Rough figures, taken from calculations and perturbed at random

compound	space group	system	theory	remark	fixed-charge binding energy (q = -2) [eV]
4H-SiC	P63mc	C_Si-V_Si complex	approximate HSE06	C_Si–v_Si can rearrange into a lower defect; v_Si can rearrange into a lower defect	0.12